A fitted model's guesses for possibly hypothetical materials.

- SrPd4Si12 in Im-3, neutral Si vacancy, Si-rich: ML-r2SCAN net magnetic moment change Δμ 0.00 Bohr magnetons
- Ca₃Cd₂O₅ in Immm, No. 71, neutral missing oxygen atom (V_{O}), oxygen-rich environment: ML-r2SCAN net magnetic moment change Δμ 0.00 Bohr magnetons
- Mg₃Al₄Ga₂C₆ in Cmce, No. 64, neutral missing carbon atom (V_{C}), carbon-rich environment: ML-r2SCAN net magnetic moment change Δμ 0.00 Bohr magnetons
- TaO in R3̄m, No. 166, neutral missing tantalum atom (V_{Ta}), tantalum-rich environment: ML-r2SCAN net magnetic moment change Δμ 0.00 Bohr magnetons